ML-r2SCAN+rVV10 with HSE06 band edges gives Amm2 BaTiO3(010) on P-31m Li2ZrF6(20-21) a valence-band edge of BaTiO3 above that of Li2ZrF6 of 3.7 eV.

ML-r2SCAN with HSE06's shift predicts that amorphous Zn70La13Na10Ca7 oxide (remark: a learned potential made the glass; this method failed a lab check) has a predicted band gap energy by the Tauc method of 2.8 eV.

ML-HSE06 hybrid DFT gives amorphous Al47Si43Y10 oxynitride with 37% N (remark: a learned potential made the glass) a predicted energy gap including band tails of 4.3 eV.

ML-HSE06 hybrid DFT predicts that CaScF5 (Immm) has a predicted E_gap of 9.0 eV.

ML-r2SCAN with HSE06's shift predicts that a-Pb–Sn–As–Se (8 at.% Pb, 4 at.% Sn, 34 at.% As and 54 at.% Se) (remark: a learned potential made the glass; this method failed a lab check) has a predicted band gap energy by the Tauc method of 1.3 eV.

ML-r2SCAN+rVV10 with HSE06 band edges gives the cubic lanthanum hexaboride (111)/rhombohedral Ba3As2O8(0001) interface, fit 2 (remark: this method failed a lab check) a φBn of 2.3 eV.

ML-HSE06 hybrid DFT gives amorphous As19Te81 (remark: a learned potential made the glass) a predicted bandgap without tail states of 1.2 eV.

ML-r2SCAN meta-GGA gives CsIn4Sb5 (Pm) a bulk modulus K of 26 GPa.

ML-r2SCAN+rVV10 with HSE06 band edges gives the C49 zirconium disilicide (010)/orthorhombic antimony selenide (100) interface (remark: this method failed a lab check) a φBn of 0.4 eV.

ML-r2SCAN+rVV10 predicts that C14H30N8O4Pt (P-1) has an effective mass of holes of 10 mₑ.

ML-r2SCAN with hybrid band edges gives amorphous GeTiO4 on 4H-SiC (remark: a learned potential made the glass; this method failed a lab check) a conduction-band edge of GeTiO4 above that of 4H-SiC of 0.3 eV.

ML-r2SCAN+rVV10 with HSE06 band edges gives cubic gallium antimonide (110) on top of hexagonal cadmium selenide (11-20) a valence-band edge of GaSb above that of CdSe of 1.4 eV.